Machine-learning estimates, not calculations

Y-terminated YB₂ (0001) (aluminium diboride structure) covered by Y (0001) by ML-r2SCAN+rVV10 (remark: this method has passed no lab check, and failed one on pairs that react) -> interfacial cleavage energy 1.92 J/m2
P42/mnm RuO2(100) on R-3m Sr3V2O8(01-12) by ML-r2SCAN+rVV10 (remark: this method failed a lab check: work of separation) -> work of separation (WoS) 1.28 J/m2
Pd₇Se₄ (110) grown on LaZn₅ (10-10) by ML-r2SCAN+rVV10 -> work of separation (WoS) 3.04 J/m2
I4/mmm TiGa3(001) on P21/m HfS3(001) by ML-r2SCAN+rVV10 (remark: this method failed a lab check: work of separation) -> work of separation (WoS) 1.41 J/m2
Pt₃Ge₂ (100) grown on Ni₂Si (100) by ML-r2SCAN+rVV10 -> work of separation (WoS) 3.6 J/m2
Pd₃Sn (110) grown on Pt₅Se₄ (001) by ML-r2SCAN+rVV10 -> work of separation (WoS) 1.9 J/m2
NaInS₂ (10-14) grown on VFeSb (110) by ML-r2SCAN+rVV10 -> work of separation (WoS) 1.31 J/m2
YB₄ (110) grown on CaF₂ (111) by ML-r2SCAN+rVV10 (remark: this method failed a lab check: work of separation) -> work of separation (WoS) 1.06 J/m2
WSi-terminated W₅Si₃ (110) (W5Si3 structure) covered by Pt (111) by ML-r2SCAN+rVV10 (remark: this method has passed no lab check, and failed one on pairs that react) -> interfacial cleavage energy 5.15 J/m2
Li (100) grown on Na (110) by ML-r2SCAN+rVV10 -> work of separation (WoS) 0.65 J/m2
K₂PdCl₆ (111) grown on PbTi₃O₇ (001) by ML-r2SCAN+rVV10 -> work of separation (WoS) 0.4 J/m2
I41/amd Sn(101) on R-3m NaYS2(0001) by ML-r2SCAN+rVV10 (remark: this method failed a lab check: work of separation) -> work of separation (WoS) 0.33 J/m2
SrSn (010) grown on ZnSnP₂ (101) by ML-r2SCAN+rVV10 (remark: this method failed a lab check: work of separation) -> work of separation (WoS) 0.92 J/m2
Tm (0001) grown on BaAg₂ (011) by ML-r2SCAN+rVV10 -> work of separation (WoS) 1.66 J/m2
CrO₂ (100) grown on NbRh₃ (100) by ML-r2SCAN+rVV10 -> work of separation (WoS) 2.93 J/m2
Pn-3m SiC2N4(110) on P213 RuSi(110) by ML-r2SCAN+rVV10 -> work of separation (WoS) 0.65 J/m2